Within ML-r2SCAN meta-GGA, Ba3 Ca4 Ge2 Sn3 (Cmmm, #65) is found to have a reflectance (dip in reflectance) of 40.6 %.